amorphous As48Se52 was studied in ML-r2SCAN+D3 (remark: a learned potential made the glass), where its formation energy equals 0.0 eV/atom. lithium(110) on a lanthanum oxybromide (001) substrate was studied in ML-r2SCAN+rVV10 with HSE06 band edges, where its electron barrier equals 0.5 eV. PrOBr in P4/nmm was studied in ML-r²SCAN (remark: 4f levels left out), where its estimated band gap equals 4.9 eV. Within ML-r²SCAN, LiScCr2O8 in P4/nmm is found to have a hole mass of 4 m_e. Ba2AgSr in Pnna was studied in ML-r²SCAN, where its plasma frequency equals 1.8 eV. amorphous Ta44Se43S13 was studied in ML-r2SCAN+rVV10 (remark: a learned potential made the glass), where its Young's modulus equals 71 GPa. the MoSi2N4 monolayer/tin(100) interface was studied in ML-r2SCAN+rVV10 with HSE06 band edges (remark: this method failed a lab check), where its electron barrier equals 0.4 eV. Within ML-r2SCAN+U, a neutral vacant O site in HfNiAc2O6 in P21/c (O-rich regime) is found to have a formation energy of 6.5 eV. Within ML-HSE06+SOC, Sn/Al0.5625Ga0.4375As on InP(001) (remark: this method failed a lab check) is found to have a hole barrier from the first layer into the second of 0.6 eV. the MoSSe monolayer (S side down)/purple plague (111) interface was studied in ML-r2SCAN+rVV10 with HSE06 band edges (remark: this method failed a lab check), where its electron barrier equals 0.4 eV. a ScPt/CdZnTe2(110) Schottky contact was studied in ML-r2SCAN with HSE06 band edges (remark: this method failed a lab check), where its electron barrier equals 0.4 eV. Within ML-r2SCAN+U, Co2AgBi11OsO24 in Cmmm is found to have a bulk modulus of 97 GPa. Within an ML model of a dielectric-dependent hybrid+SOC, the β-Al0.25In0.25Ga1.5O3/β-Ga1.75In0.25O3 heterojunction, pseudomorphic on β-Lu0.25Fe1.75O3(010) (remark: this method failed a lab check) is found to have an electron barrier from the first layer into the second of -0.2 eV. Within ML-r2SCAN+rVV10, CuAu(101) on a gallium nitride (10−10) substrate (remark: this method failed a lab check) is found to have a work of separation of 1.7 J/m². Within ML-r²SCAN, the (10-12) surface of Ti3ZnN in P63/mmc is found to have a work function of 3.7 eV. CdCu2SiTe4 in Pc was studied in ML-r²SCAN, where its formation energy equals -0.2 eV per atom. iron trigallide (001) grown on cadmium telluride (110), lattice match 2 was studied in ML-r2SCAN+rVV10 (remark: this method failed a lab check), where its work of separation equals 1.2 J/m². Nb4CaS4O6 in Fmmm was studied in ML-r²SCAN, where its plasma frequency equals 2.1 eV. Within ML-r2SCAN+U, AlRb3O4 in C2 is found to have a mean electron effective mass of 0.6 electron masses. Within ML-r2SCAN with HSE06 band edges, a HfNi2Ga/4H-SiC(000-1) Schottky contact (remark: this method failed a lab check) is found to have an electron barrier of 1.4 eV. MnIrSi in P63/mmc was studied in ML-r²SCAN (remark: without LO-TO splitting), where its highest zone-center phonon frequency equals 393 cm⁻¹. the β-AlGa0.75In0.25O3/β-Al1.25In0.5Ga0.25O3 heterojunction, pseudomorphic on β-Al0.75Ga1.25O3(001) was studied in an ML model of a dielectric-dependent hybrid+SOC (remark: this method failed a lab check), where its electron barrier from the first layer into the second equals -0.1 eV. amorphous Si0.94Ti0.06OxNy (N/(N+O) = 0.26) was studied in ML-r²SCAN (remark: a learned potential made the glass), where its estimated gap with tail states equals 2.3 eV. Within ML-PBEsol+U, Na3VO6 in Cmmm is found to have a static dielectric constant of 7.